Machine-learning estimates, not calculations

Task: estimate the ML-estimated r2SCAN+rVV10 result for P6222 NbSi2(10-10) on Pm-3m SrTl(110).
Answer: separation work 1.81 J m⁻²